Values estimated by a neural network for real and hypothetical materials (not calculations):

ML-DFT (r2SCAN) run on Mg4Se3O [Pm-3m, #221], at a temperature of 300 K finished: phonon thermal conductivity of the isotopically pure crystal = 6.0 W/m·K
ML-r²SCAN+U run on YFeTeO6 [P-31c, #163], at a temperature of 300 K finished: phonon thermal conductivity of the isotopically pure crystal = 9.2 W/m·K